Estimated by a model fitted to DFT

MAX-phase Zr2InN(0001)/cubic ZrRh3(111) by ML-estimated r²SCAN+rVV10 => work of separation per unit area 4.9 J m-2